Approximate values from a learned model for known or invented materials (not calculations).

1. Ca(111)/α-silicon nitride-structured Si₃N₄(101̄0): ML-r2SCAN+rVV10 with HSE06 band edges n-type barrier height 3.31 eV
2. (Mg,Al)Ox-inserted amorphous SiO₂/HfO₂ (inserted cations: 75% Mg, 25% Al): ML-r²SCAN (remark: a learned potential made the glass; this method failed a lab check; the HfO2 is largely crystalline) ΔVT -0.254 V
3. tetragonal PdTaGe₃ (I4mm), neutral vacancy on the Ta sublattice, tantalum-rich environment: ML-r2SCAN+rVV10 defect formation energy 1.26 eV
4. trigonal TcCu₃Ti₄O₁₃ (P3₁): ML-r²SCAN bulk elastic modulus 198 GPa